Surrogate-model predictions

surrogate r2SCAN+rVV10 gives P-6m2 WC(10-10) on R-3m Sb(01-15) a work of separation of 1.59 J m-2.

surrogate r2SCAN+rVV10 predicts that NbIr(100) on LaRu$_{2}$(110) has a work of separation of 4.4 J m-2.